These calculated values have been blurred a little, so none is exact.

The short answer is that the approximate r2SCAN single-vacancy formation energy for Zr migration by the vacancy mechanism in Rh (Fm-3m, fcc, on Rh's site, paired with a vacancy of Rh) is about 1.91 eV.
The φ<sub>Bp</sub> obtained with approximate r²SCAN with HSE06 band edges for the terbium/In<sub>2</sub>AsP(001) metal-semiconductor junction (remark: this method failed a lab check: a barrier's change between two contacts on one III–V crystal; this method failed a lab check: a barrier's change between two nitrides or other such compounds on Si or Ge; 4f levels left out) is about 1.52 eV.
At the approximate HSE06 (VASP, unrelaxed) level, the segregation energy E<sub>seg</sub> from the bulk for Al_Si at the a-Ti<sub>0.50</sub>(Si,Ge)0.50/Si<sub>0.5</sub>Ge<sub>0.5</sub> contact (sample 4, plane 3, site 1, neighbours: 3 Ge, 1 Si) is -0.5 eV.
As for the As dopant occupying void site 3, surrounded by 3 Ti, 2 Ge and 2 Si atoms, in the film of amorphous-Ti<sub>0.50</sub>(Si,Ge)0.50-on-Si<sub>0.5</sub>Ge<sub>0.5</sub> contact sample 17, the segregation energy E<sub>seg</sub> from the bulk with approximate r²SCAN (VASP, relaxed, force limit: 0.01) comes out at -0.4 eV.
Next is Ga migration by the interstitial mechanism in ZnO (P63mc, wurtzite, charge +3) (remark: In r2SCAN a form with the displaced host atom further from the guest, or the host further rearranged, lies up to 0.3 eV below the lowest compact form), where approximate r2SCAN puts the upper limit of the migration energy for three-dimensional diffusion at about 1.7 eV.
For the 3D migration barrier of Pt diffusing interstitially in LaAlO<sub>3</sub> (R-3c, rhombohedral, rhombohedral, neutral charge state), approximate r2SCAN yields about 1.23 eV.
Question: For the (Al<sub>Zn</sub>–Al<sub>Zn</sub>) defect complex in cubic ZnSe, what is the complex binding energy (positive means attraction) for neutral defects in approximate HSE06? Answer: about -0.18 eV.
